Q: What does ML-r2SCAN+rVV10 shifted to the HSE06 gap give for PuSnBr₆ (space group C2/m, no. 12)?
A: The refractive index n (λ → ∞) is 2.49.

Task: estimate the ML-r2SCAN result for Ta3WMo (space group C2/m).
Answer: width of the hyperbolic region 0.000 eV